Machine-learning estimates, not calculations

| compound | space group | case | functional | result |
|---|---|---|---|---|
| o-HfO2 | Pca21 | substitutional Te on the O sublattice paired with a Hf vacancy | estimated HSE06 | pair binding energy (Te_O(0) + v_Hf(-4) → Te_O–v_Hf(-4)) 1.98 eV |
| wurtzite GaN | - | Hf_Ga-Fe_i complex | ML-HSE06 | binding energy (positive if they attract) (Hf_Ga(+1) + Fe_i(0) → Hf_Ga–Fe_i(+1)) 0.27 eV |
| 4H-SiC | P63mc | Cr-on-C substitution with the As-on-Si substitution as its nearest neighbour | estimated HSE06 | charge-conserving binding energy for As_Si(+1) + Cr_C(0) → As_Si–Cr_C(+1) 0.71 eV |
| monoclinic ZrO2 | P21/c | nearest-neighbour configuration of a single La atom replacing Zr and Ba at a site normally held by Zr | ML-predicted HSE06 | binding energy for E_F pinned at the conduction band's bottom -0.09 eV |